Learned estimates of DFT results for real and hypothetical materials (not first-principles results):

Within ML-DFT-HSE06, S vacancy in Cu2HgGeS4 (space group Pmn21) (remark: further charges may be stable) is found to have a transition level above valence band (0/-1) of 1.14 eV.